crystal  space group  functional  ωp [eV]
La3ZnCu2Ag4Ge3  P-4m2  ML-r²SCAN  3.41